Neural-network predictions for possibly hypothetical materials (not first-principles results)

Q: What does ML-DFT-r2SCAN give for the arsenic–palladium anti-site defect pair in Pd₅As₃ (space group C2/c, #15) (charge: 0)?
A: The total energy change on exchanging the positions of two nearby atoms is 1.8 eV.

Task: estimate the ML-DFT-r2SCAN result for the calcium–sodium anti-site defect pair in Na₄Ca₂TiAs₂P₂ (space group P2₁/c, #14) (charge: 0).
Answer: total energy change on exchanging the positions of two nearby atoms 0.5 eV

Task: estimate the ML-r2SCAN+rVV10 result for the zinc–mercury anti-site defect pair in ordered Hg₀.₂₅Zn₀.₇₅Te (space group P4̄3m, #215) (charge: 0).
Answer: total energy change on exchanging the positions of two nearby atoms 0.0 eV

Task: estimate the ML-r2SCAN+U result for the vanadium–mercury anti-site defect pair in Lu₃ScV₃HgO₁₄ (space group P1̄, #2) (charge: 0).
Answer: total energy change on exchanging the positions of two nearby atoms 2.0 eV

Task: estimate the ML-DFT-r2SCAN result for the palladium–vanadium anti-site defect pair in VCrPd₄ (space group P4/mmm, #123) (charge: 0).
Answer: total energy change on exchanging the positions of two nearby atoms 0.4 eV

Task: estimate the ML-DFT-r2SCAN result for the yttrium–niobium anti-site defect pair in Y₂Nb₃Ge₄ (space group Pnma, #62) (charge: 0).
Answer: total energy change on exchanging the positions of two nearby atoms 2.1 eV

Task: estimate the ML-r2SCAN+rVV10 result for the mercury–barium anti-site defect pair in BaHg₂As₂ (space group I4₁/amd, #141) (charge: 0).
Answer: total energy change on exchanging the positions of two nearby atoms 2.3 eV

Task: estimate the ML-DFT-r2SCAN result for Cd and Gd on each other's sites in GdCd3 (space group P63/mmc) (charge: 0).
Answer: total energy change on exchanging the positions of two nearby atoms 1.3 eV

Task: estimate the ML-DFT-r2SCAN result for the cobalt–indium anti-site defect pair in HoCo₂In (space group Pmma, #51) (charge: 0).
Answer: total energy change on exchanging the positions of two nearby atoms 1.2 eV

Q: What does ML-DFT-r2SCAN give for the scandium–iron anti-site defect pair in YSc₂Fe (space group Pnma, #62) (charge: 0)?
A: The total energy change on exchanging the positions of two nearby atoms is 1.5 eV.

Task: estimate the ML-DFT-r2SCAN result for the tin–cesium anti-site defect pair in Cs₄SnO₄ (space group P2₁/c, #14) (charge: 0).
Answer: total energy change on exchanging the positions of two nearby atoms 3.0 eV

Task: estimate the ML-r2SCAN+rVV10 result for Y and Zr on each other's sites in Y3ZrP5 (space group P63/mcm) (charge: 0).
Answer: total energy change on exchanging the positions of two nearby atoms 1.3 eV

Q: What does ML-DFT-r2SCAN give for Ga and Ta on each other's sites in Sr2GaTaO6 (space group Fm-3m) (charge: 0)?
A: The total energy change on exchanging the positions of two nearby atoms is 1.0 eV.

Q: What does ML-r2SCAN+rVV10 give for the mercury–sodium anti-site defect pair in Na₁₀Hg₃Cl₁₆ (space group I4/m, #87) (charge: 0)?
A: The total energy change on exchanging the positions of two nearby atoms is 0.7 eV.

Q: What does ML-DFT-r2SCAN give for the carbon–lanthanum anti-site defect pair in La₂CIn₉ (space group P4/mmm, #123) (charge: 0)?
A: The total energy change on exchanging the positions of two nearby atoms is 4.7 eV.

Task: estimate the ML-DFT-r2SCAN result for the hafnium–calcium anti-site defect pair in Ca₆HfO₈ (space group Fm3̄m, #225) (charge: 0).
Answer: total energy change on exchanging the positions of two nearby atoms 1.8 eV